crystal  space group  case  method  result
Rb3KTa2O8  P-3m1  -  ML-DFT (r2SCAN)  m$_n$* parallel to the (001) plane 3 m_0
Sr10Ca5Np9S36F3  P-1  -  ML-DFT (r2SCAN)  elastic constant C$_{12}$ 35 GPa
Ag2Be(HfO3)2  R3m  at 300 K  ML-DFT (r2SCAN)  median velocity of the phonons responsible for heat conduction 2.7 km/s
Al0.75Ga0.25N/In0.125Al0.875N on GaN(0001)  -  -  ML-HSE06 + spin-orbit coupling  predicted band gap of In$_{0.125}$Al$_{0.875}$N 4.4 eV